Estimated by a model fitted to DFT

- cubic Pd₃Sn (111) with a rhombohedral Ni₃S₂ (101̄1) overlayer: ML-predicted r2SCAN+rVV10 work of separation (WoS) 1.7 J m⁻²
- trigonal BeF₂ (101̄0) with an orthorhombic ScAlN₂ (110) [wurtzite (10-10)] overlayer: ML-predicted r2SCAN+rVV10 work of separation (WoS) 1.9 J m⁻²
- I4/m Ta4N5(001) on Fm-3m PaN(100): ML-predicted r2SCAN+rVV10 work of separation (WoS) 3.1 J m⁻²
- tetragonal CdAs₂ (110) with an ε-Ni₃N (101̄1) overlayer: ML-predicted r2SCAN+rVV10 (remark: this method failed a lab check: work of separation) work of separation (WoS) 2.8 J m⁻²